ML-HSE06 with spin–orbit coupling gives Si0.78125Ge0.09375Sn0.125/Si on Si(001) a predicted energy gap of Si of 1.11 eV.